Surrogate-model predictions

| crystal | space group | system | functional | E_B (neutral) [eV] |
|---|---|---|---|---|
| θ-Al2O3 | C2/m | one N atom in an interstitial position and B substituting for Al side by side | estimated HSE06 | 0.75 |